Learned estimates of DFT results for known or invented materials

With ML-r²SCAN, we obtain for the (10-14) face of Ho2GaTe (R-3m) a γ_surf of 0.67 J/m2. With ML-RPBE, we obtain for the (2 1 2) face of Ti8CoPd3 (P4/mmm) an adsorption energy of OOH calculated with the RPBE functional of 1.71 eV. With ML-HSEsol, we obtain for SrPb4O5 (P4/n) a static dielectric constant κ of 11.6. With ML-r²SCAN, we obtain for wurtzite-derived CdSnN2 a K0 of 132 GPa. With ML-r²SCAN, we obtain for Ba2MgAu3Ge4 (P-4m2) an unscreened plasma frequency of 4.16 eV. Calculations on Ba3Ca4Pb4Se11 (P2_12_12_1) with ML-r2SCAN+rVV10 yield a ΔHf of -1.73 eV atom⁻¹. Calculations on the (114) surface of BeGa2Te2 (I-4m2) with ML-r2SCAN+rVV10 yield a work function of 4.51 eV. With ML-r2SCAN with HSE06 band edges, we obtain for a Li_Ca center in Ca3TeSe6 (P2_1/c) (remark: further charges may be stable) a (−/0) thermodynamic transition level above the valence band edge of 0.17 eV.